Surrogate-model predictions

{"formula": "P63/mmc PdTe(0001) on I4/m Nb5Se4(100)", "xc": "ML-estimated r2SCAN+rVV10", "work of separation (WoS) [J/m2]": 1.23}
{"formula": "Pm-3m BaMoO3 (111) deposited on Pm-3m YPt3 (100)", "xc": "ML-estimated r2SCAN+rVV10", "work of separation (WoS) [J/m2]": 3.85}